Crystal, Symmetry, Method, −ε_1/ε_2 at 633 nm
Pd5RbGe, C2/c, ML-DFT-r2SCAN, 0.15
TiAuGa2, C2/m, ML-DFT-r2SCAN, 0.01
SrZn3Pt2, P6/mmm, ML-DFT-r2SCAN, 1.07
Pd5Ru2Zn4, C2/m, ML-DFT-r2SCAN, 0.31
ZrTi7Nb6Rh2, I-4m2, ML-DFT-r2SCAN, 0.28
Tm2In3Ga9, Cmcm, ML-DFT-r2SCAN, 0.63
Y6Zn5, Immm, ML-DFT-r2SCAN, 0.04
Mg4Zn4Pd3Rh4Au3, C2/m, ML-DFT-r2SCAN, 0.33
SrFeAl9, P63/mmc, ML-DFT-r2SCAN, 0.08
Sr2MgAu4Zn3, P-4m2, ML-DFT-r2SCAN, 1.14
Hf2N, R-3m, ML-DFT-r2SCAN, 0.02
CaMg6Sn, P4/mmm, ML-DFT-r2SCAN, 0.82
Sc4Pd2SiGa, R-3m, ML-DFT-r2SCAN, 0.01
Ba3Sr3Zn2Cu9Ni9Ag2, C2/m, ML-DFT-r2SCAN, 0.24
SrCaZn2Ag3, F-43m, ML-DFT-r2SCAN, 1.22
La2IrPt7Bi, Amm2, ML-DFT-r2SCAN, 0.18
SrIrGe3, I4mm, ML-DFT-r2SCAN, 0.48
Zn4Al3, P6/mmm, ML-DFT-r2SCAN, 2.61
ThHfZn2, Fm-3m, ML-DFT-r2SCAN, 0.09
Ca2NiGe, P21/m, ML-DFT-r2SCAN, 0.12
Bi3InAuO, Pm, ML-DFT-r2SCAN, 0.21
Sr5Cu3AgAu5, P-3m1, ML-DFT-r2SCAN, 0.45
CrNiAl2, P4/mmm, ML-DFT-r2SCAN, 0.02
LaZn5Ge3Rh8, I4/mmm, ML-DFT-r2SCAN, 0.01
Ba3In9Sn2, Immm, ML-DFT-r2SCAN, 0.27
CoAl2Zn, P4mm, ML-DFT-r2SCAN, 0.03
Sn3NbGe2C2, P3m1, ML-DFT-r2SCAN, 0.19
Hf5La4, P63/mcm, ML-DFT-r2SCAN, 0.17
BaAu3Zn2, P6/mmm, ML-DFT-r2SCAN, 1.09
CoPd5, Cmmm, ML-DFT-r2SCAN, 0.73
TmGe2Rh10Se2, Ibam, ML-DFT-r2SCAN, 0.11
Pt5Ga, Cmmm, ML-DFT-r2SCAN, 0.29